ML-r2SCAN+rVV10 predicts that Ti2C (111) [Fd-3m] grown on UO3 (110) [Pm-3m] (remark: this method failed a lab check) has a work of interfacial separation of 4.2 J m⁻².
ML-HSE06+SOC predicts that an In0.1875Ga0.8125As0.5625P0.4375/Al0.0625Ga0.9375As0.75Sb0.25 heterostructure grown on InP(001) (remark: this method failed a lab check) has a CBM of Al0.0625Ga0.9375As0.75Sb0.25 relative to In0.1875Ga0.8125As0.5625P0.4375 of 0.0 eV.
ML-r2SCAN+rVV10 with HSE06 band edges predicts that the RbHoS2 (10-14) [R-3m]/ZnGa2S4 (100) [I-4] heterointerface (remark: 4f levels left out) has a VBM of RbHoS2 relative to ZnGa2S4 of 2.3 eV.
ML-r2SCAN predicts that amorphous SiO2/HfO2 with an oxide layer of In (remark: a learned potential made the glass; this method failed a lab check; the HfO2 is largely crystalline) has a threshold voltage shift ΔV_th of -0.17 V.